We used a machine-learned model to estimate what the named method would give for every value below; these are not calculations or measurements. Some random noise has been added.

Estimated HSE06 puts the interstitial trapping energy for a single C interstitial held at the vacancy-dopant cluster AlV in silicon (remark: all defects neutral) at 5.7 eV.
The estimated HSE06 result for the attachment energy (one extra neutral interstitial joining a neutral cluster, positive if bound) of one Zn atom in an interstitial position held at a cluster of four Zn substituted next to a vacancy in silicon is 3.1 eV.
If you need the interfacial work of separation for an overlayer of Bi(0001) on In2O3(110) (bixbyite structure) with 8.3e14 Zr atoms per square centimetre at the buried interface (remark: not checked against measurements), estimated r2SCAN gives about 0.99 J/m².
Density functional theory with estimated HSE06 puts the interstitial trapping energy for a single Ag interstitial attached to a vacancy with two Si on neighbouring lattice sites in Ge (Fd-3m) (remark: all defects neutral) at 4.2 eV.
Applied to one W atom in place of a host B atom directly beside F at a site normally held by N in BN (F-43m), estimated HSE06 gives the binding energy (drop in energy from two distant neutral defects to one neutral pair) as 0.28 eV.
The estimated HSE06 result for the pair binding energy (energy of the isolated neutral defects minus that of the neutral pair) of a pair of adjacent defects in orthorhombic Si2N2O comprising a single Ru interstitial and one Sc atom in an interstitial position is 2.4 eV.
The estimated r2SCAN functional places the segregation energy (dopant energy at the best interface site minus that inside the semiconductor) for an interstitial Ti atom at the interface between La and Si(111) (remark: an idealized interface) at -0.5 eV.
Estimated HSE06 predicts the pair binding energy (neutral charge states, negative if unbound) for a pair of adjacent defects in SiGe comprising Zn occupying one Ge site and an interstitial Hf atom to be 2.00 eV.
The work of separation that estimated r2SCAN assigns to the Ag(001)/Mo2C(111) (ζ-Fe2N structure) boundary decorated with H at a coverage of 1 ML (remark: not checked against measurements) is 1.28 J/m2.
The entry for an interstitial W atom in the first coordination shell of the Cu_Ti substitutional defect in rutile TiO2 (remark: all defects neutral) records the estimated HSE06 binding energy as about 5.4 eV.
The relaxed work of separation (impurity left on the energetically preferred surface) for a film of In(101) on TaN-ended ε-Fe2N-type Ta2N(11-21) with 7.8 atoms/nm² of Cr at the interface (remark: this method has passed no lab check, and failed one on pairs that react), according to estimated r2SCAN+rVV10, is 2.8 J/m².
